These calculated values have been blurred a little, so none is exact.

Within the approximate r2SCAN+rVV10 approximation, the energy per unit area to separate the interface into unrelaxed slabs for monolayer SnSe on In(101) takes the value 0.4 J m⁻².
According to approximate r²SCAN, the dopant energy on the P sublattice deep inside In$_{0.5}$Al$_{0.5}$P, relative to the primary interface site for S incorporated on the P sublattice at the In$_{0.5}$Al$_{0.5}$P-on-In$_{0.5}$Ga$_{0.5}$P(001) interface (1.55×10¹⁴ per cm²) equals 0.02 eV.
Question: For Ti migration by the interstitial mechanism in GeO2 (P42/mnm, rutile, charge +4) (remark: In r2SCAN a form with the displaced host atom further from the guest, or the host further rearranged, lies up to 0.3 eV below the lowest compact form), what is the barrier to migration in the [0 0 1] direction in approximate HSE? Answer: 0.9 eV.
The approximate r2SCAN+rVV10 with HSE06 band edges prediction for the valence band offset ΔE$_{v}$ (positive if lower in CuRhO$_{2}$) of Pnma Ca3AsN(100) on R-3m CuRhO2(10-14) is 1.07 eV.
Question: For the interface of In$_{0.75}$Ga$_{0.25}$As$_{0.8125}$P$_{0.1875}$ with InP, pseudomorphic on InP(110), what is the conduction band offset ΔE$_{c}$ (positive if lower in In$_{0.75}$Ga$_{0.25}$As$_{0.8125}$P$_{0.1875}$) in approximate HSE06 + SOC? Answer: 0.15 eV.
